At the ML-r2SCAN level, non-crystalline Si0.43La0.36Sc0.13Ta0.08O1.795 (remark: a learned potential made the glass) shows an estimated band gap including tail states of 4.38 eV.
According to ML-r2SCAN, non-crystalline Si0.58Sc0.17Al0.16Ta0.09O1.88 (remark: a learned potential made the glass) has an estimated band gap including tail states of 4.18 eV.
At the ML-HSE06 level, non-crystalline Si0.97Y0.03O1.985 (remark: a learned potential made the glass) shows an estimated band gap including tail states of 6.26 eV.
According to ML-r2SCAN, amorphous Al66La34 oxynitride with 38% N (remark: a learned potential made the glass) has an estimated band gap including tail states of 2.73 eV.
At the ML-HSE06 level, non-crystalline Si0.42Al0.41Sc0.17O1.71 (remark: a learned potential made the glass) shows an estimated band gap including tail states of 5.60 eV.
According to ML-r2SCAN, non-crystalline Si0.63La0.32Ti0.05OxNy (N/(N+O) = 0.27) (remark: a learned potential made the glass) has an estimated band gap including tail states of 2.73 eV.
According to ML-HSE06, non-crystalline Ge36Se18Te46 (remark: a learned potential made the glass) has an estimated gap without tail states of 1.38 eV.
According to ML-HSE06, non-crystalline As25Ge10Se65 (remark: a learned potential made the glass) has an estimated gap without tail states of 2.32 eV.
At the ML-HSE06 level, amorphous Si70Y17Mg13 oxynitride with 29% N (remark: a learned potential made the glass) shows an estimated band gap including tail states of 4.59 eV.
According to ML-r²SCAN+D3, non-crystalline Ga17Sb21Se17Te45 (remark: a learned potential made the glass) has an estimated gap without tail states of 1.20 eV.
According to ML-HSE06, non-crystalline As26Ge24S33Se17 (remark: a learned potential made the glass) has an estimated gap without tail states of 2.25 eV.
According to ML-HSE06, non-crystalline As15Ga23S10Te52 (remark: a learned potential made the glass) has an estimated gap without tail states of 1.51 eV.